Predictions of a model fitted to DFT for possibly hypothetical materials.

compound & symmetry & theory & remark & estimated least direct gap slope with log volume [eV] \\
\hline
orthorhombic O11 Se1 Ta2 Te1 & Ibam, no. 72 & ML-r²SCAN+rVV10 & - & -4.89 \\
tetragonal Al2 Cu1 P1 S2 & I-4m2, no. 119 & ML-r²SCAN+rVV10 & - & 0.25 \\
monoclinic Al1 K1 Li4 O4 & P2$_{1}$/c, no. 14 & ML-r2SCAN & - & -6.82 \\
orthorhombic As1 Ge1 P1 Zn1 & I2$_{1}$2$_{1}$2$_{1}$, no. 24 & ML-r2SCAN & - & -4.89 \\
tetragonal Cu2 O9 Sm2 Sr4 & P-4n2, no. 118 & ML-r2SCAN & 4f levels left out & -0.56 \\
monoclinic Ba2 Ir1 O8 Te2 & P2$_{1}$/c, no. 14 & ML-r²SCAN+U & - & 0.29 \\
SrBr2 & Pnnm & ML-r²SCAN+rVV10 & - & -0.99 \\
Y4Ti3O12 & R-3 & ML-r2SCAN & - & -1.37 \\
monoclinic Mg1 O7 Ti5 & P2$_{1}$/c, no. 14 & ML-r²SCAN+U & - & 1.42 \\
monoclinic Ga1 P1 S2 Se2 & C2, no. 5 & ML-r²SCAN+rVV10 & - & 2.00 \\
triclinic Cr1 O8 S1 Ti1 & P1, no. 1 & ML-r2SCAN & - & -0.69 \\
orthorhombic C8 Cu1 F4 N2 O4 & Pnma, no. 62 & ML-r²SCAN+rVV10 & - & 0.11 \\
trigonal Ca$_{2}$H$_{2}$(CN$_{2}$) & P-3m1, no. 164 & ML-r2SCAN & - & -1.26 \\
monoclinic Pt1 Sb1 Si1 & P2$_{1}$/c, no. 14 & ML-r2SCAN & - & -3.18 \\
orthorhombic Au1 Cs2 F14 Fe2 Ti1 & Imma, no. 74 & ML-r²SCAN+U & - & 0.30 \\
triclinic C$_{16}$H$_{20}$N$_{8}$O$_{8}$Zn & P-1, no. 2 & ML-r²SCAN+rVV10 & - & 0.82 \\
tetragonal F8 Sr2 Zr1 & I-42m, no. 121 & ML-r2SCAN & - & -2.54 \\
rhombohedral Ag2 Mg1 Mn2 O6 & R-3, no. 148 & ML-r²SCAN+U & - & -0.65 \\
orthorhombic Cu1 Dy1 H3 O7 S1 & Pnma, no. 62 & ML-r2SCAN & 4f levels left out & 0.18 \\
orthorhombic Na1 Nb3 O8 & Ibam, no. 72 & ML-r2SCAN & - & -1.64 \\
Sr2InGaO5 & Ima2 & ML-r2SCAN & - & -2.70 \\
orthorhombic Ir1 La3 O7 & Cmcm, no. 63 & ML-r2SCAN & - & 0.70 \\
monoclinic Ba1 Ca1 F7 Ni1 & P2$_{1}$/c, no. 14 & ML-r²SCAN+U & - & 0.45 \\
orthorhombic Br4 Cu1 In1 & Pna2$_{1}$, no. 33 & ML-r2SCAN & - & 0.34 \\
BaScAgS3 & C2/m & ML-r²SCAN+rVV10 & - & 2.38 \\
monoclinic Cs1 F4 Rb2 & P2$_{1}$/c, no. 14 & ML-r2SCAN & - & -0.29 \\
orthorhombic Cd1 La1 Se4 Y1 & Imma, no. 74 & ML-r²SCAN+rVV10 & - & -0.05 \\
triclinic Cl3 I2 Rb3 Sr1 & P1, no. 1 & ML-r²SCAN+rVV10 & - & -2.44 \\
cubic Ag3 Ce3 Cu3 F17 Li2 & Pm-3m, no. 221 & ML-r²SCAN+U & - & 0.63 \\
orthorhombic Er2 Ni1 O5 Sr1 & Immm, no. 71 & ML-r²SCAN+U & 4f levels left out & 3.92 \\
orthorhombic Ca1 Cl6 P1 Sr1 Y2 & Ibam, no. 72 & ML-r²SCAN+rVV10 & - & 0.80 \\
monoclinic Ca3 Co1 O5 & P2$_{1}$/c, no. 14 & ML-r²SCAN+U & - & 1.41 \\